Formula  Space group  Theory  Modulus of hydrostatic compression [GPa]
YAuAs  P6_3/mmc  ML-r2SCAN  91
Sc2HfGa3  Imma  ML-r2SCAN  94